CaGe(PO4)2 (C2/c) was studied in ML-r2SCAN, where its estimated minimum direct energy gap equals 5.34 eV.